Estimated by a model fitted to DFT

formula  theory  remark  W$_{sep}$ [J/m2]
F$\bar{4}$3m InP(110) on top of Ia$\bar{3}$d Y$_3$Al$_5$O$_{12}$(110)  ML-estimated r²SCAN+rVV10  -  1.2
Cmcm ZrSi$_2$(010) on top of P4/mmm CoPt(001)  ML-estimated r²SCAN+rVV10  -  6.41
Au(001)/MnP-structured NiSi(210)  ML-estimated r²SCAN+rVV10  this method has passed no lab check, and failed one on pairs that react  2.69
Pm$\bar{3}$m PdCu$_3$(110) on top of F$\bar{4}$3m BP(110)  ML-estimated r²SCAN+rVV10  this method failed a lab check: work of separation  2.5